## Gd3AuSi (Cmmm, orthorhombic)
ML-r²SCAN results
elastic modulus: 76 GPa

## CsRbTeO4 (P-1)
ML-r²SCAN shifted to the HSE06 gap results
birefringence Δn at 589 nm: 0.021

## Y2HfIr3Si4 (P-4m2)
ML-r²SCAN results
energy of cohesion: 6.5 eV per atom

## GeSi2As4 (I-42m, tetragonal)
ML-r²SCAN results
Debye sound velocity v_D: 3.2 km/s